Neural-network predictions (not calculations).

ML-HSE06 + SOC predicts that Ga₀.₄₃₇₅In₀.₅₆₂₅As/AlP₀.₄₃₇₅As₀.₅₆₂₅ (substrate: In₀.₄₃₇₅Al₀.₅₆₂₅P(001)) (remark: this method failed a lab check) has a hole barrier from the first layer into the second of 0.9 eV.
ML-r2SCAN+U, without spin-orbit coupling, over all directions gives Cu₂Ta₂O₇ (space group C2/c, No. 15) a mean electron mass of 6 m_e.
ML-r2SCAN with HSE06 band edges predicts that MgEr on top of AlAs (001) (remark: this method failed a lab check; 4f levels left out) has an electron barrier of 0.4 eV.
ML-HSE06 predicts that CsNaLiCe₂TlS₆ (space group P2₁, No. 4) has an estimated band gap of 1.4 eV.